Output of a DFT surrogate.

Compound; Space group; System; Functional; Vacuum work function [eV]
Mg4Nb8Co3Ir9; I-42m; (101) surface; ML-r2SCAN; 4.1
(110)-oriented elemental magnesium surface; Im-3m; -; ML-r2SCAN; 3.8
ScV2Al20; Fd-3m; (311) surface; ML-r2SCAN; 4.2
(001)-oriented Ni5Ir2Ga surface; Fmmm; -; ML-r2SCAN; 4.7
Tc3BiB; Pm-3m; (111) surface; ML-r2SCAN; 4.5
(2-1-12)-oriented VFe5Pt6 surface; P-31m; -; ML-r2SCAN+rVV10; 4.8
(001)-oriented Y2Cu3Pt4W surface; P-4m2; -; ML-r2SCAN; 3.9
GdRh3B2; P6/mmm; (21-31) surface; ML-r2SCAN; 4.0